* NH4PbCl3 (Pnma, orthorhombic): ML-r2SCAN+rVV10 predicted band gap 3.60 eV